Rough figures, taken from calculations and perturbed at random

approximate HSE06 gives the Ba-on-Hf substitution directly beside a single W atom replacing Hf in m-HfO2 an energy of the +1/0 transition below the conduction band bottom of 5.03 eV.